Estimated by a model fitted to DFT

1. diamond, complex of Mg substituting for C and an extra, interstitial F atom: surrogate HSE06 (remark: shallow levels aren't counted) -2/-3 level, VBM-referenced 4.91 eV
2. monoclinic ZrO2, In_Zr-Sn_Zr complex: ML-estimated HSE06 (remark: shallow levels aren't counted) transition level above valence band (-1/-3) 4.33 eV
3. HfZrO4 (Pc), nearest-neighbour pair of La occupying one Zr site and the Si_Zr substitutional defect, an ordered alloy: ML-estimated HSE06 (remark: shallow levels aren't counted) transition level for +1/0 relative to the VBM 0.71 eV
4. β-Si3N4, one P atom in place of a host N atom paired with substitutional C on the N site at nearest-neighbour distance: ML-predicted HSE06 (remark: shallow levels aren't counted) location of ε(+1/0) above the valence band edge 1.97 eV
5. wurtzite AlN (P63mc), first-neighbour pair formed by the Li_i defect and a single Se atom replacing N: ML-predicted HSE06 (remark: shallow levels aren't counted) thermodynamic +2/+1 level above the valence band 4.56 eV
6. 3C-SiC (F-43m), Hf on C's site next to S on C's site: surrogate HSE06 (remark: shallow levels aren't counted) E(+3/+2) − E_VBM 0.55 eV
7. bulk hexagonal BN, In substituting for B next to a Mn_i interstitial: ML-HSE06 (remark: shallow levels aren't counted) transition level above valence band (+1/0) 3.09 eV
8. α-quartz SiO2, interstitial C next to interstitial O: ML-estimated HSE06 (remark: shallow levels aren't counted) thermodynamic charge transition level (+1/0) from the valence band 2.72 eV
9. wurtzite GaN, fluorine substituting for nitrogen next to tungsten at a gallium site: ML-estimated HSE06 (remark: shallow levels aren't counted) +5/+4 ionization level above the VBM 0.34 eV
10. polar orthorhombic HfO2, Ag-on-Hf substitution directly beside a vacancy left by a missing Hf atom: estimated HSE06 (remark: shallow levels aren't counted) ε(-2/-3) above the valence band maximum 1.88 eV
11. rutile GeO2, complex of substitutional C on the O site and interstitial H at nearest-neighbour separation: ML-HSE06 (remark: shallow levels aren't counted) transition level above valence band (0/-1) 2.03 eV
12. β-Ga2O3, complex of antimony in place of one gallium atom and a gallium atom at an interstitial site: ML-estimated HSE06 (remark: shallow levels aren't counted) ε(+5/+3) referenced to the valence band edge 2.16 eV
13. silicon, substitutional Mo atom adjacent to an interstitial vanadium atom: ML-hybrid DFT (HSE06) (remark: shallow levels aren't counted) (+/2+) level relative to the valence band maximum 0.26 eV
14. zinc-blende GaAs (F-43m), Ba on Ga's site next to Si on Ga's site: estimated HSE06 (remark: shallow levels aren't counted) +2/+1 ionization level above the VBM 0.01 eV